Machine-learning estimates, not calculations

TaN(10-11) [P-6m2]/cubic Co₂MnGa(110) junction by surrogate r²SCAN+rVV10 → work of separation 4.28 J/m²